To the reader: each result here is what a machine-learned model estimates the named functional would give, not a calculation or measurement. Some random noise has been added.

Going by ML-estimated HSE06, the full dissociation energy (cost of separating the cluster into a vacancy and individual dopants, all neutral) for a vacancy whose nearest neighbours include one Mg and two In in diamond cubic Si (Fd-3m) should be 5.3 eV.
The predicted film-substrate work of separation (including relaxation, with the impurity remaining on the surface where it is more stable) for the AgMg(110)/IrO2(100) (rutile structure) junction incorporating 5.9e14 sulfur atoms per square centimetre (remark: this method has passed no lab check, and failed one on pairs that react), using ML-estimated r2SCAN+rVV10, is 2.6 J/m^2.
Within ML-estimated HSE06, the Eb for neutral defects (positive means attraction) for a Te–Pd defect pair (Te_{O}–Pd_{i}) in zircon-type hafnium silicate comes to about 1.1 eV.
In this work, the interfacial segregation energy (energy at the preferred interface site, taking the semiconductor interior as zero) for the Co_i defect at the interface of RhO2 on Si(110) (remark: an idealized interface) at the ML-estimated r2SCAN level is -0.78 eV.
